Estimated by a model fitted to DFT

{"compound": "wurtzite GaN", "system": "N vacancy beside In in place of one Ga atom", "method": "ML-HSE06", "remark": "shallow levels aren't counted", "0/-1 level below the conduction band minimum [eV]": 0.01}